Surrogate-model predictions

Compound & Theory & Work of separation W_sep [J m⁻²] \\
\hline
trigonal HfTe2(0001) deposited on bcc Nb(110) & surrogate r²SCAN+rVV10 & 1.53 \\